Surrogate-model predictions

compound	space group	case	method	remark	result
monoclinic Ga2O3	-	Ca on Ga's site next to Sn on Ga's site	ML-HSE06	shallow levels aren't counted	charge transition level (+1/0) below the conduction band minimum 3.7 eV
wurtzite AlN	P63mc	one As atom in place of a host N atom immediately neighbouring an interstitial C atom	surrogate HSE06	shallow levels aren't counted	depth of the +4/+2 level below the CBM 4.86 eV